{"formula": "Re(0001) (P6_3/mmc)/SrCuAs(0001) (P6_3/mmc)", "xc": "ML-r²SCAN+rVV10 with HSE06 band edges", "remark": "this method failed a lab check", "n-type SBH [eV]": 0.87}
{"formula": "P63/mcm Hf5Si3(10-10) on R3m BaTiO3(11-20)", "xc": "ML-r²SCAN+rVV10 with HSE06 band edges", "remark": "this method failed a lab check", "n-type SBH [eV]": 0.23}
{"formula": "TiIr3(110) (Pm-3m)/InAs(110) (F-43m), coincidence cell 3", "xc": "ML-r²SCAN+rVV10 with HSE06 band edges", "remark": "this method failed a lab check", "n-type SBH [eV]": -0.33}
{"formula": "P63/mmc V2AlC(0001) on P4/nmm NdOCl(001)", "xc": "ML-r²SCAN+rVV10 with HSE06 band edges", "remark": "this method failed a lab check; 4f levels left out", "n-type SBH [eV]": 1.62}
{"formula": "Ca(100) (Fm-3m)/BaZrO3(100) (Pm-3m)", "xc": "ML-r²SCAN+rVV10 with HSE06 band edges", "remark": "this method failed a lab check", "n-type SBH [eV]": 0.05}
{"formula": "Pd(111) (Fm-3m)/Zr3N4(100) (Pnma)", "xc": "ML-r²SCAN+rVV10 with HSE06 band edges", "remark": "this method failed a lab check", "n-type SBH [eV]": 0.61}
{"formula": "W2C(101) (Pbcn)/SrCuAs(11-20) (P6_3/mmc)", "xc": "ML-r²SCAN+rVV10 with HSE06 band edges", "remark": "this method failed a lab check", "n-type SBH [eV]": 0.39}
{"formula": "Fm-3m HoTe(100) on I4/mmm Bi2O2Te(101), fit 3", "xc": "ML-r²SCAN+rVV10 with HSE06 band edges", "remark": "this method failed a lab check; 4f levels left out", "n-type SBH [eV]": -0.73}
{"formula": "Co2FeGa(111) (Fm-3m)/BaTiO3(110) (P4mm)", "xc": "ML-r²SCAN+rVV10 with HSE06 band edges", "remark": "this method failed a lab check", "n-type SBH [eV]": 0.06}
{"formula": "ZrRu(111) (Pm-3m)/Ag2GeO3(011) (P2_12_12_1)", "xc": "ML-r²SCAN+rVV10 with HSE06 band edges", "remark": "this method failed a lab check", "n-type SBH [eV]": -0.21}
{"formula": "HfSi(110) (Pnma)/PdS(001) (P4_2/m)", "xc": "ML-r²SCAN+rVV10 with HSE06 band edges", "remark": "this method failed a lab check", "n-type SBH [eV]": -0.08}
{"formula": "Im-3m Na(100) on P2/c NiWO4(120)", "xc": "ML-r²SCAN+rVV10 with HSE06 band edges", "remark": "this method failed a lab check", "n-type SBH [eV]": 0.59}
{"formula": "Co2Si(100) (Pnma)/BN(100) (F-43m)", "xc": "ML-r²SCAN+rVV10 with HSE06 band edges", "remark": "this method failed a lab check", "n-type SBH [eV]": 3.84}
{"formula": "Pm-3m Sc3InN(100) on P-3m1 CaMg2N2(0001)", "xc": "ML-r²SCAN+rVV10 with HSE06 band edges", "remark": "this method failed a lab check", "n-type SBH [eV]": 1.41}
{"formula": "Ti2AlC(0001) (P6_3/mmc)/GeO2(100) (P4_2/mnm)", "xc": "ML-r²SCAN+rVV10 with HSE06 band edges", "remark": "this method failed a lab check", "n-type SBH [eV]": -0.15}
{"formula": "HfTe3(10-1) (P2_1/m)/Ag2O(110) (Pn-3m)", "xc": "ML-r²SCAN+rVV10 with HSE06 band edges", "remark": "this method failed a lab check", "n-type SBH [eV]": 0.30}
{"formula": "Sc2C(01-11) (P-3m1)/ZnCl2(010) (Pna2_1)", "xc": "ML-r²SCAN+rVV10 with HSE06 band edges", "remark": "this method failed a lab check", "n-type SBH [eV]": 0.85}
{"formula": "Ta3AlC2(0001) (P6_3/mmc)/GeSb2Te4(0001) (R-3m)", "xc": "ML-r²SCAN+rVV10 with HSE06 band edges", "remark": "this method failed a lab check", "n-type SBH [eV]": -0.16}
{"formula": "Co2FeAl(100) (Fm-3m)/ZnS(110) (F-43m)", "xc": "ML-r²SCAN+rVV10 with HSE06 band edges", "remark": "this method failed a lab check", "n-type SBH [eV]": 1.27}
{"formula": "TiSi2(010) (Fddd)/AlGaAs2(100) (P-4m2) [zincblende (110)]", "xc": "ML-r²SCAN+rVV10 with HSE06 band edges", "remark": "this method failed a lab check", "n-type SBH [eV]": 0.93}
{"formula": "Pnma Cr3C2(001) on I-42d AgAlSe2(101)", "xc": "ML-r²SCAN+rVV10 with HSE06 band edges", "remark": "this method failed a lab check", "n-type SBH [eV]": 0.68}
{"formula": "NbO(100) (Pm-3m)/MgTe2(100) (Pa-3), coincidence cell 2", "xc": "ML-r²SCAN+rVV10 with HSE06 band edges", "remark": "this method failed a lab check", "n-type SBH [eV]": 0.92}
{"formula": "Fm-3m Ag(111) on P63/mmc InSe(0001)", "xc": "ML-r²SCAN+rVV10 with HSE06 band edges", "remark": "this method failed a lab check", "n-type SBH [eV]": -0.29}
{"formula": "P63/mmc Hf(0001) on R-3m CuAlO2(11-20)", "xc": "ML-r²SCAN+rVV10 with HSE06 band edges", "remark": "this method failed a lab check", "n-type SBH [eV]": 1.34}
{"formula": "Ta(110) (Im-3m)/MgTe(100) (F-43m)", "xc": "ML-r²SCAN+rVV10 with HSE06 band edges", "remark": "this method failed a lab check", "n-type SBH [eV]": 1.44}
{"formula": "TbZn(111) (Pm-3m)/ZrO2(111) (Fm-3m)", "xc": "ML-r²SCAN+rVV10 with HSE06 band edges", "remark": "this method failed a lab check; 4f levels left out", "n-type SBH [eV]": 0.63}
{"formula": "LaPd3(111) (Pm-3m)/NaMgAs(001) (P4/nmm), coincidence cell 2", "xc": "ML-r²SCAN+rVV10 with HSE06 band edges", "remark": "this method failed a lab check", "n-type SBH [eV]": 0.45}
{"formula": "MoSi2(110) (I4/mmm)/ZnS(110) (F-43m)", "xc": "ML-r²SCAN+rVV10 with HSE06 band edges", "remark": "this method failed a lab check", "n-type SBH [eV]": 1.42}
{"formula": "PdTe(10-10) (P6_3/mmc)/PbTi3O7(100) (P2_1/m)", "xc": "ML-r²SCAN+rVV10 with HSE06 band edges", "remark": "this method failed a lab check", "n-type SBH [eV]": 2.03}
{"formula": "DyH2(111) (Fm-3m)/SrZn2P2(0001) (P-3m1)", "xc": "ML-r²SCAN+rVV10 with HSE06 band edges", "remark": "this method failed a lab check; 4f levels left out", "n-type SBH [eV]": 0.40}
{"formula": "Cu(110) (Fm-3m)/BaO(100) (Fm-3m)", "xc": "ML-r²SCAN+rVV10 with HSE06 band edges", "remark": "this method failed a lab check", "n-type SBH [eV]": 0.63}
{"formula": "Ti5Te4(110) (I4/m)/MgSb2O6(101) (P4_2/mnm)", "xc": "ML-r²SCAN+rVV10 with HSE06 band edges", "remark": "this method failed a lab check", "n-type SBH [eV]": 0.00}